crystal	space group	case	functional	remark	result
amorphous Ti52Ta31Nb17 oxide	-	-	ML-r2SCAN+rVV10	a learned potential made the glass	ρ 5.38 g/cm3
LaGeRh2W	P4/mnc	-	ML-r²SCAN	-	predicted band gap 0.00 eV
bilayer BiSe2	-	-	ML-r2SCAN+rVV10	this method failed a lab check	work of adhesion 0.338 J/m²
Sb2Fe2O7	Fd-3m	-	ML-r2SCAN+U	-	predicted band gap 0.09 eV
LaFe2Si	R-3m	neutral La vacancy, La-rich	ML-r²SCAN	-	E_form 3.23 eV
interface of Sr0.5Pb0.5Sn0.75Ti0.25O3 with La0.5Y0.5ScO3, strained to KNbO3 (001)	-	-	an ML model of a dielectric-dependent hybrid + SOC	this method failed a lab check	valence-band edge of the first layer above that of the second layer 0.63 eV
amorphous Si0.95Y0.05OxNy (N/(N+O) = 0.1)	-	-	ML-HSE	a learned potential made the glass	predicted electronic band gap taking tail states into account 5.12 eV
TiCr2–SiGe (001) interface	-	-	ML-r2SCAN with HSE06 band edges	this method failed a lab check	electron injection barrier 0.58 eV
interface of In0.5625Al0.0625Ga0.375As with Al0.0625Ga0.9375As0.5625Sb0.4375, strained to InP (001)	-	-	ML-HSE06 + SOC	this method failed a lab check	conduction-band edge of the second layer above that of the first layer 0.44 eV
P4/mmm MnGa(001) on I-42d CuGaS2(110)	-	-	ML-r2SCAN+rVV10	this method failed a lab check	interfacial work of separation 2.00 J/m²
NbGa2B4Pt8	Pmm2	-	ML-GGA-PBEsol	-	room-temperature resistivity 38.0 uOhm cm
SrY2Si3O10	P-1	point defect V(O)^{×}, O-rich chemical potentials	ML-r2SCAN+rVV10	-	E_form 5.85 eV